# ML estimates for materials that may not exist

ML-r²SCAN+rVV10 predicts that the Hf-ended orthorhombic perovskite-structured SrHfO3(101)–Tl(0001) interface has an interfacial spacing d of 2.60 Å.

ML-r²SCAN+rVV10 predicts that the Zr-ended 211 MAX-structured Zr2SnC(0001)–Ni(001) interface has an interfacial spacing d of 2.20 Å.

ML-r²SCAN+rVV10 predicts that the ilmenite-structured ZnTiO3(10−14)–Sc(0001) interface has an interfacial spacing d of 0.93 Å.

ML-r²SCAN+rVV10 predicts that the ilmenite-structured MgTiO3(0001)–CuAu(101) interface has an interfacial spacing d of 2.24 Å.